| Formula | Space group | Case | Functional | Result |
|---|---|---|---|---|
| RbK2GeSe3 | C2/m | - | ML-r²SCAN+rVV10 | hole mass 1.59 m_e |
| NiMoO3 | P21/m | (001) surface, from the bulk band edges | ML-r²SCAN+rVV10 | ionization energy 5.61 eV |
| cubic MgMnSb4Se8 | F-43m, #216 | at T = 300 K | ML-r2SCAN | isotopically pure lattice thermal conductivity 1.17 W/(m K) |
| a-La22.8Y9.3Si6.6O61.3 | - | - | an ML model of a learned potential | density 5.41 g/cm³ |